1. KVGe2 (space group P63/mmc): ML-GW (G0W0 from r2SCAN) estimated energy band gap 0.4 eV
2. ReLiC (space group No. 12): ML-r2SCAN estimated energy band gap 0.0 eV
3. rock-salt MgO(100) with a hexagonal Ta3AlC2(0001) overlayer: ML-r2SCAN+rVV10 with HSE06 band edges (remark: this method failed a lab check) ΦBn 2.8 eV
4. interface of PbHfO3 with Ba0.5Pb0.5TiO3, (001) orientation, at the in-plane lattice constant of PrScO3: an ML model of a dielectric-dependent hybrid + SOC (remark: this method failed a lab check) VBM of PbHfO3 relative to Ba0.5Pb0.5TiO3 0.1 eV
5. Cu2RhSeS2 (space group C2/m), Rh and Cu on each other's sites, charge: 0: ML-r2SCAN formation energy of a close antisite pair 1.0 eV
6. Cs3Ta7Mn14Pt2O46 (space group P21/c): ML-r2SCAN r2SCAN high-frequency relative permittivity 5.3
7. Al0.3125Ga0.6875As0.875Sb0.125/Ge on Ge(110): ML-HSE06 + SOC (remark: this method failed a lab check) CBM of Ge relative to Al0.3125Ga0.6875As0.875Sb0.125 -0.2 eV
8. Ta2TbSrNd4N8 (space group No. 5), (20-1) surface: ML-r2SCAN r2SCAN-calculated hydrogen adsorption energy ΔE_H -0.6 eV
9. Ga4HgP4Se (space group No. 160), point defect Si_Ga: ML-r2SCAN with HSE06 band edges (remark: further charges may be stable) (+/0) defect level above the top of the valence band 1.6 eV
10. Pt2Sc5 (space group No. 15), (111) surface: ML-r2SCAN specific surface energy 1.4 J m⁻²
11. amorphous Ge65Ti22Zr13 oxide: ML-r2SCAN (remark: a learned potential made the glass) static dielectric constant 10
12. antifluorite Rh2P(111)/tetragonal Ba2CaWO6(110): ML-r2SCAN+rVV10 (remark: this method failed a lab check) interface separation energy 1.3 J m⁻²
13. Ta16Sr7AsO48 (space group No. 1): ML-r2SCAN+U B0 109 GPa
14. Ir2AlSi2 (space group No. 129): ML-r2SCAN ΔEf -0.7 eV per atom
15. single-layer WS2/a-Ho0.5Mg0.5O0.91N0.23 interface: ML-r2SCAN with hybrid band edges (remark: a learned potential made the glass; this method failed a lab check; 4f levels left out) CBM of Ho0.5Mg0.5O0.91N0.23 relative to WS2 2.4 eV
16. LaGaO3/Ba0.5Pb0.5TiO3 on LaScO3(001): an ML model of a dielectric-dependent hybrid + SOC (remark: this method failed a lab check) CBM of Ba0.5Pb0.5TiO3 relative to LaGaO3 -2.0 eV
17. BaGe3S4 (space group No. 1): ML-r2SCAN+rVV10 estimated energy band gap 1.4 eV
18. Cu4IrMn3 (space group No. 166), (01-12) surface: ML-r2SCAN electron work function 4.1 eV
19. SnLi7Br10 (space group No. 8): ML-r2SCAN ε∞ 3.6
20. cubic ZnFe2O4(110) with a fcc Pd(100) overlayer: ML-r2SCAN+rVV10 with HSE06 band edges (remark: this method failed a lab check) ΦBn 1.2 eV
21. Pt3Sn(111) on Al2O3(0001) (corundum structure): ML-r2SCAN+rVV10 with HSE06 band edges ΦBn 5.6 eV
22. Si(111) covered by MgIn, with segregated Au: ML-r2SCAN with HSE06 band edges (remark: this method failed a lab check) ΦBn 0.5 eV
23. Immm Nb3B4(001) on P42/mnm MgSb2O6(100): ML-r2SCAN+rVV10 (remark: this method failed a lab check) interface separation energy 4.0 J m⁻²
24. CaSb4Te7 (space group No. 164), (0001) surface: ML-r2SCAN specific surface energy 0.1 J m⁻²